amorphous Ge8Si9Sb5Se78 by ML-DFT-HSE06 (remark: a learned potential made the glass) → estimated band gap Eg excluding band-tail states 2.28 eV
amorphous As18Al30Te47Se5 by ML-DFT-HSE06 (remark: a learned potential made the glass) → estimated band gap Eg excluding band-tail states 1.87 eV
amorphous Ge54Sr46 oxynitride with 14% N by ML-DFT-HSE06 (remark: a learned potential made the glass) → estimated bandgap with tail states 3.89 eV
glassy As33Te57Se10 by ML-DFT-HSE06 (remark: a learned potential made the glass) → estimated band gap Eg excluding band-tail states 1.37 eV
glassy (SiO2)0.907(Sc2O3)0.093 by ML-DFT-HSE06 (remark: a learned potential made the glass) → estimated bandgap with tail states 5.84 eV
glassy Ge7Sb28Se65 by ML-DFT-HSE06 (remark: a learned potential made the glass) → estimated band gap Eg excluding band-tail states 1.87 eV
amorphous Y48Al25Si18Ta9 oxide by ML-DFT-HSE06 (remark: a learned potential made the glass) → estimated bandgap with tail states 5.33 eV
glassy Ge26Si16Se58 by ML-r²SCAN+D3 (remark: a learned potential made the glass) → estimated band gap Eg excluding band-tail states 1.86 eV